Approximate values from a learned model for known or invented materials (not first-principles results):

Crystal; Space group; Case; Method; Remark; Result
orthorhombic Be4 S1 Se3; Pmn21, orthorhombic; at 300 kelvin; ML-r2SCAN+rVV10; -; isotopically pure lattice thermal conductivity 63 W/(m K)
monoclinic S5 Sb4 Se5; Cm, monoclinic; -; ML-r²SCAN; -; electron effective mass 0.48 m_0
trigonal Ba1 Mg2 Sb2; P-3m1, trigonal; La replacing Ba; ML-r2SCAN+rVV10 with HSE06 band edges; further charges may be stable; ε(+/0) − E_v 1.35 eV
antifluorite-structured Li2O(111) covered by Cu(001); -; -; ML-r2SCAN+rVV10; this method failed a lab check; interface separation energy 0.67 J/m^2
tetragonal LaOF(100) deposited on cubic CaTe(100); -; -; ML-r2SCAN+rVV10 with HSE06 band edges; -; valence band offset (LaOF relative to CaTe) -3.26 eV
Ba0.5Pb0.5Ti0.5Ge0.5O3/BaSnxGe1−xO3 (x = 0.5) heterostructure, pseudomorphic on CaTiO3(001); -; -; an ML model of a dielectric-dependent hybrid+SOC; this method failed a lab check; conduction band offset (BaSn0.5Ge0.5O3 relative to Ba0.5Pb0.5Ti0.5Ge0.5O3) -2.25 eV
tetragonal Al1 Mo1 Zn2; P4/mmm, tetragonal; Mo/Al site exchange, charge: 0; ML-r²SCAN; -; close anti-site pair energy 2.09 eV
amorphous Se0.46Te0.42Ge0.12; -; -; ML-r2SCAN+D3; a learned potential made the glass; energy of formation 0.01 eV per atom
rhombohedral In1 Li2 Ni1 Pt1; R-3m, rhombohedral; (10-11)-oriented surface; ML-PBEsol; -; surface energy σ 1.00 J/m^2
β-Ga2O3/β-Al0.25In0.5Ga1.25O3 heterostructure, pseudomorphic on β-Al1.5In0.5O3(001); -; -; an ML model of a dielectric-dependent hybrid+SOC; this method failed a lab check; conduction band offset (β-Al0.25In0.5Ga1.25O3 relative to β-Ga2O3) -0.18 eV
cubic lanthanum phosphate; F-43m, cubic; vacancy on the O sublattice; ML-r2SCAN with HSE06 band edges; further charges may be stable; ε(0/−) − E_v 5.98 eV
monoclinic CsC2AsH6Se2; C2/c, monoclinic; -; ML-r²SCAN; -; clamped-ion dielectric permittivity ε(∞) 3.28
TiRe on AlN(10-10); -; -; ML-r²SCAN; -; interfacial energy 2.29 J/m^2
rock salt-structured NaF(110) covered by Pb(111); -; -; ML-r2SCAN+rVV10 with HSE06 band edges; -; Φ_Bn 3.46 eV
hexagonal Sr(10-10) on top of hexagonal MoS2(0001); -; -; ML-r2SCAN+rVV10; this method failed a lab check; work of separation per unit area 1.06 J/m^2
monolayer SnS on VS2; -; -; ML-r2SCAN+rVV10 with HSE06 band edges; this method failed a lab check; Φ_Bn 1.83 eV
SrVO3 on 3C-SiC(001); -; -; ML-r²SCAN; -; interfacial energy -1.21 J/m^2
orthorhombic Ba2 Ni3 O5; Cmmm, orthorhombic; diffusion of interstitial Ba, ion charge: 2, path: the easiest; ML-HSE06 on a learned potential's paths; -; diffusion energy barrier 1.32 eV
Nb4Sn3Ge9O20; P4/mmm; (100) surface; ML-r2SCAN+rVV10; -; surface energy σ 0.37 J/m^2
LiV2O5; Pmn21; -; ML-HSE06; -; estimated energy gap 2.43 eV
triclinic Ca2 F12 Ni5; P-1, triclinic; -; ML-r²SCAN; -; electron effective mass 19.0 m_0
monoclinic lead selenite; P21/m, monoclinic; -; ML-HSE06; -; clamped-ion dielectric permittivity ε(∞) 4.23
monoclinic Cl1 Mo1 O2; Cm, monoclinic; neutral vacancy on the O sublattice, in the oxygen-rich limit; ML-r²SCAN; -; E_f 3.68 eV
orthorhombic Al1 Bi1 O3; Pca21, orthorhombic; -; ML-HSE06; -; clamped-ion dielectric permittivity ε(∞) 4.71
tetragonal Ca1 Hf1 Ir2 Ta1; I-4m2, tetragonal; -; ML-r²SCAN; -; heat of formation -0.71 eV per atom
triclinic Ge2 Ni13; P-1, triclinic; (110)-oriented surface; ML-r²SCAN; -; surface energy σ 2.06 J/m^2
In0.9375Al0.0625As0.9375Sb0.0625/AlAs1−xSbx (x = 0.5625) heterostructure, pseudomorphic on InP(001); -; -; ML-HSE06+SOC; this method failed a lab check; valence band offset (In0.9375Al0.0625As0.9375Sb0.0625 relative to AlAs0.4375Sb0.5625) 0.14 eV
orthorhombic Cu1 Ga1 Mo1 O5; Fdd2, orthorhombic; -; ML-HSE06; -; estimated energy gap 1.97 eV
hexagonal Ge3 K2 O9 Zr1; P63/m, hexagonal; Mn replacing Zr; ML-r2SCAN with HSE06 band edges; further charges may be stable; ε(+/0) − E_v 1.00 eV
hexagonal As2 Ba1 Sr1; P-62m, hexagonal; (10-10)-oriented surface; ML-r²SCAN; -; E_vac − E_VBM 2.75 eV
PbHf0.75Sn0.25O3/AgNbO3 on PrScO3(001); -; -; an ML model of a dielectric-dependent hybrid+SOC; this method failed a lab check; valence band offset (PbHf0.75Sn0.25O3 relative to AgNbO3) -0.08 eV
amorphous In0.47Hf0.3Ga0.23O1.65; -; -; ML-r2SCAN+rVV10; a learned potential made the glass; Young's modulus 118 GPa